Compound & Method & Remark & Conduction-band offset (RbErO$_{2}$ minus MgSc$_{2}$S$_{4}$) [eV] \\
\hline
R-3m RbErO2(0001) on Fd-3m MgSc2S4(110) & ML-r2SCAN+rVV10 with HSE06 band edges & 4f levels left out & 4.18 \\